Mn3Si0.5Ge0.5C2 (room temperature) — ML-estimated shear modulus G: 139 GPa